1. Pnma TiSi(210) on P4/nmm BaHfN2(001), fit 2: ML-r²SCAN+rVV10 with HSE06 band edges (remark: this method failed a lab check) Ec − EF at the interface 1.10 eV
2. Fm3̄m BaF₂ (110) with a P6/mmm TaB₂ (0001) overlayer: ML-r²SCAN+rVV10 with HSE06 band edges (remark: this method failed a lab check) Ec − EF at the interface 2.51 eV
3. R3̄c Al₂O₃ (0001) with an I4/mmm NbPd₃ (001) overlayer: ML-r²SCAN+rVV10 with HSE06 band edges (remark: this method failed a lab check) Ec − EF at the interface 3.87 eV
4. I222 Ag₂BaSnS₄ (001) with a C2/m NbTe₂ (101̄) overlayer: ML-r²SCAN+rVV10 with HSE06 band edges (remark: this method failed a lab check) Ec − EF at the interface 0.96 eV